Estimates for ideal, clean interfaces

Ti(0001) on Mo2C(110) (ζ-Fe2N structure) by ML-predicted r2SCAN+rVV10 (remark: this method has passed no lab check, and failed one on pairs that react) -> work of separation 5.16 J m-2
Nb5Ge3(211) [I4/mcm]/NiTe2(0001) [P-3m1] stack by ML-predicted r2SCAN+rVV10 -> work of separation 1.98 J m-2
Fm-3m Ni(111) on P63/mmc Zr(0001) by ML-predicted r2SCAN+rVV10 -> work of separation 4.78 J m-2
Nb5N6(0001) [P6_3/mcm]/Bi2Te3(0001) [R-3m] stack by ML-predicted r2SCAN+rVV10 (remark: this method failed a lab check: work of separation) -> work of separation 1.46 J m-2
MoO2(001) [P4_2/mnm]/Ca2Sn(100) [Pnma] stack by ML-predicted r2SCAN+rVV10 (remark: this method failed a lab check: work of separation) -> work of separation 1.77 J m-2
TaSb2(001) [C2/m]/Na(111) [Im-3m] stack by ML-predicted r2SCAN+rVV10 -> work of separation 1.54 J m-2
LaNi2(110) [Fd-3m]/YPd3(110) [Pm-3m] stack by ML-predicted r2SCAN+rVV10 -> work of separation 3.21 J m-2
HfN(100) [Fm-3m]/MgB4(101) [Pnma] stack by ML-predicted r2SCAN+rVV10 (remark: this method failed a lab check: work of separation) -> work of separation 2.23 J m-2
Os(0001) on PtSi(111) (MnP structure) by ML-predicted r2SCAN+rVV10 (remark: this method has passed no lab check, and failed one on pairs that react) -> work of separation 3.75 J m-2
LaZn(110) [Pm-3m]/Cu6Sn5(001) [C2/c] stack by ML-predicted r2SCAN+rVV10 -> work of separation 2.35 J m-2
Ta2AlC(0001) [P6_3/mmc]/Ta2Si(101) [I4/mcm] stack by ML-predicted r2SCAN+rVV10 -> work of separation 4.78 J m-2
I4/mcm Ta2Ni(110) on P4/mmm FePt(001) by ML-predicted r2SCAN+rVV10 -> work of separation 5.87 J m-2
R-3m GaGeTe(0001) on I41/amd ThCl4(101) by ML-predicted r2SCAN+rVV10 -> work of separation 0.16 J m-2
RuO2(100) [P4_2/mnm]/LuVO4(100) [I4_1/amd] stack by ML-predicted r2SCAN+rVV10 (remark: this method failed a lab check: work of separation) -> work of separation 0.68 J m-2
Pd5B2(201) [C2/c]/CuBS2(103) [I-42d] stack by ML-predicted r2SCAN+rVV10 (remark: this method failed a lab check: work of separation) -> work of separation 1.9 J m-2
P63/mmc Co(0001) on Fm-3m Na2Te(111) by ML-predicted r2SCAN+rVV10 (remark: this method failed a lab check: work of separation) -> work of separation 0.6 J m-2